# Properties predicted by machine learning (not simulated directly)

Calculations on Cu2CdSiTe4(110) grown on Si(100), fit 4 with ML-r2SCAN+rVV10 (remark: this method failed a lab check) yield a work of separation of 1.25 J/m².
With ML-r2SCAN+rVV10, we obtain for P63/mmc Cr2AlC(0001) on P42/n Nb3Si(100) (remark: this method failed a lab check) a work of separation of 4.55 J/m².
With ML-r2SCAN+rVV10, we obtain for Cmcm TiSi2(010) on I-42d CdSiAs2(110) (remark: this method failed a lab check) a work of separation of 1.81 J/m².
With ML-r2SCAN+rVV10, we obtain for Sr2NBr(0001) grown on NiSi(001) (remark: this method failed a lab check) a work of separation of 0.54 J/m².
Calculations on AlGaAs2(100) [zincblende (110)] grown on MoSe2(0001), fit 2 with ML-r2SCAN+rVV10 (remark: this method failed a lab check) yield a work of separation of 0.25 J/m².
Calculations on Cu2ZnSnSe4(100) grown on Ca2SiO4(010) with ML-r2SCAN+rVV10 (remark: this method failed a lab check) yield a work of separation of 0.74 J/m².
With ML-r2SCAN+rVV10, we obtain for I4/mmm Mn2Au(001) on P-31m PbSb2O6(10-12) (remark: this method failed a lab check) a work of separation of 2.58 J/m².
With ML-r2SCAN+rVV10, we obtain for LaBr3(10-11) grown on AlO2H(100) (remark: this method failed a lab check) a work of separation of 0.24 J/m².
Calculations on FePt(100) grown on YOF(0001) with ML-r2SCAN+rVV10 (remark: this method failed a lab check) yield a work of separation of 0.66 J/m².
Calculations on GeSe(001) grown on Ba3Nb2O8(0001) with ML-r2SCAN+rVV10 (remark: this method failed a lab check) yield a work of separation of 0.36 J/m².
Calculations on SrSb2O6(11-20) grown on CaO(100) with ML-r2SCAN+rVV10 (remark: this method failed a lab check) yield a work of separation of 1.18 J/m².
Calculations on Au(100) grown on Zn(0001) with ML-r2SCAN+rVV10 (remark: this method failed a lab check) yield a work of separation of 2.04 J/m².
Calculations on Ca2AsI(10-14) grown on Cu3PSe4(010) with ML-r2SCAN+rVV10 (remark: this method failed a lab check) yield a work of separation of 0.65 J/m².
With ML-r2SCAN+rVV10, we obtain for Pm-3m TlBr(110) on P-3m1 MgO2H2(0001) (remark: this method failed a lab check) a work of separation of 0.30 J/m².
Calculations on C2/m Al2O3(100) on R-3m Sr3V2O8(0001) with ML-r2SCAN+rVV10 (remark: this method failed a lab check) yield a work of separation of 0.77 J/m².
With ML-r2SCAN+rVV10, we obtain for MoP(10-10) grown on HfSe3(001) (remark: this method failed a lab check) a work of separation of 0.33 J/m².
With ML-r2SCAN+rVV10, we obtain for hexagonal NbN(10-10) grown on MgI2(0001) (remark: this method failed a lab check) a work of separation of 0.25 J/m².
Calculations on Th(110) grown on CaCN2(01-12) with ML-r2SCAN+rVV10 (remark: this method failed a lab check) yield a work of separation of 0.90 J/m².
Calculations on KPrTe2(0001) grown on GaAs(110) with ML-r2SCAN+rVV10 (remark: this method failed a lab check) yield a work of separation of 0.22 J/m².
With ML-r2SCAN+rVV10, we obtain for Ba3V2O8(01-12) grown on AgScSe2(0001), fit 2 (remark: this method failed a lab check) a work of separation of 0.85 J/m².
With ML-r2SCAN+rVV10, we obtain for R-3m PdCoO2(01-12) on Pnma PtS(100) (remark: this method failed a lab check) a work of separation of 1.49 J/m².
With ML-r2SCAN+rVV10, we obtain for ZrSiS(001) grown on Al6Ge5(10-11) (remark: this method failed a lab check) a work of separation of 0.80 J/m².
With ML-r2SCAN+rVV10, we obtain for P3121 BaZnO2(10-10) on P42/mnm TaO2(100) (remark: this method failed a lab check) a work of separation of 2.13 J/m².
With ML-r2SCAN+rVV10, we obtain for I4/mmm MoSi2(001) on Cmcm MgTi2O5(023) (remark: this method failed a lab check) a work of separation of 1.19 J/m².